Crystal & Space group & System & Theory & Result \\
\hline
Rb3In2LuO6 & C2/m & - & ML-r²SCAN & distance to the next valence band 0.00 eV \\
orthorhombic lanthanum orthochromite & Pnma, #62 & temperature: 300 K & ML-r²SCAN & lattice thermal diffusivity 2.4 mm²/s \\
YScRuPt & P4mm & - & ML-r²SCAN & states at the Fermi level 0.28 per eV per atom \\
La$_{4}$Ti$_{8}$MnCoRh & P$\bar{3}$m1 & - & ML-r²SCAN & colour CIELAB (L*) 81 \\